Task: estimate the ML-r²SCAN result for BaLaGaO4 (space group P212121).
Answer: largest gap in the vibrational density of states (VDOS) 104 cm⁻¹

Task: estimate the ML-r²SCAN result for Rb2NaBiO3 (space group Cmme).
Answer: ZPE 39.0 meV/atom

Task: estimate the ML-r²SCAN+rVV10 result for the (001) surface plane of CsAuSb (space group Pmma).
Answer: directionally averaged tensile surface stress 0.17 N/m

Q: What does ML-r²SCAN give for BaI2 (space group C2/m)?
A: The ρ_calc is 4.48 g/cm³.